Surrogate-model predictions

## Ir<sub>2</sub>Si(100)/TmOI(001)
surrogate r²SCAN+rVV10 results
remark: this method failed a lab check: work of separation
work of separation: 0.91 J/m²

## Ag(110)/Ta<sub>5</sub>Si<sub>3</sub>(110)
surrogate r²SCAN+rVV10 results
work of separation: 2.87 J/m²

## cubic ZnS(111)A/TlSbTe<sub>2</sub>(0001)
surrogate r²SCAN+rVV10 results
work of separation: 0.28 J/m²

## R-3 Mo3Te4(11-20) on P6/mmm VB2(10-11)
surrogate r²SCAN+rVV10 results
work of separation: 0.69 J/m²

## Cu<sub>3</sub>Al(021)/hexagonal BN(0001)
surrogate r²SCAN+rVV10 results
remark: this method failed a lab check: work of separation
work of separation: 0.47 J/m²

## Ru<sub>7</sub>B<sub>3</sub>(10-10)/LaTe(100)
surrogate r²SCAN+rVV10 results
work of separation: 2.75 J/m²

## Pm-3m LaZn(100) on I4/mcm BaTe2(101)
surrogate r²SCAN+rVV10 results
remark: this method failed a lab check: work of separation
work of separation: 2.45 J/m²

## AgYTe<sub>2</sub>(001)/RbCl(100)
surrogate r²SCAN+rVV10 results
work of separation: 0.31 J/m²

## IrO<sub>2</sub>(100)/YCu<sub>5</sub>(10-10)
surrogate r²SCAN+rVV10 results
work of separation: 4.34 J/m²

## TiRu(110)/Y<sub>5</sub>Ge<sub>3</sub>(0001)
surrogate r²SCAN+rVV10 results
work of separation: 3.02 J/m²

## Ga<sub>4</sub>GeO<sub>8</sub>(20-1)/Ba<sub>2</sub>PbO<sub>4</sub>(001)
surrogate r²SCAN+rVV10 results
work of separation: 0.5 J/m²

## Ag(001) deposited on CaSnO<sub>3</sub>(001)
surrogate r²SCAN+rVV10 results
remark: this method failed a lab check: a work of adhesion's change between two substrates
work of separation: 1.04 J/m²

## NbPd<sub>3</sub>(101)/Li<sub>2</sub>S(110)
surrogate r²SCAN+rVV10 results
remark: this method failed a lab check: work of separation
work of separation: 1.39 J/m²

## Rh<sub>2</sub>P(111)/Mo(110)
surrogate r²SCAN+rVV10 results
work of separation: 3.82 J/m²

## TiN(001) deposited on Al-terminated Ta<sub>2</sub>AlC(0001)
surrogate r²SCAN+rVV10 results
remark: this method has passed no lab check, and failed one on pairs that react
work of separation: 1.6 J/m²

## P63/mmc La(0001) on Pm-3n Nb3Ge(111)
surrogate r²SCAN+rVV10 results
work of separation: 2.81 J/m²

## Zr(0001) deposited on rutile-type SiO<sub>2</sub>(110)
surrogate r²SCAN+rVV10 results
remark: this method failed a lab check: a work of adhesion's change between two substrates
work of separation: 2.32 J/m²

## YB<sub>6</sub>(111)/OsP<sub>2</sub>(001)
surrogate r²SCAN+rVV10 results
remark: this method failed a lab check: work of separation
work of separation: 2.53 J/m²

## Cu<sub>3</sub>Sn(100)/Hf<sub>3</sub>Ge<sub>2</sub>(100)
surrogate r²SCAN+rVV10 results
work of separation: 2.83 J/m²

## WB<sub>2</sub>(0001)/CdF<sub>2</sub>(111)
surrogate r²SCAN+rVV10 results
remark: this method failed a lab check: work of separation
work of separation: 1.49 J/m²

## BeTe(110)/HgCdO<sub>2</sub>(100)
surrogate r²SCAN+rVV10 results
work of separation: 0.94 J/m²

## 1T'-MoTe<sub>2</sub>(001)/AgCd<sub>2</sub>GaS<sub>4</sub>(110)
surrogate r²SCAN+rVV10 results
remark: this method failed a lab check: work of separation
work of separation: 0.27 J/m²

## LuPd(100)/Cs<sub>2</sub>PbCl<sub>6</sub>(100)
surrogate r²SCAN+rVV10 results
remark: this method failed a lab check: work of separation
work of separation: 1.68 J/m²

## MgAu(111)/Pt<sub>3</sub>Si(110)
surrogate r²SCAN+rVV10 results
work of separation: 2.63 J/m²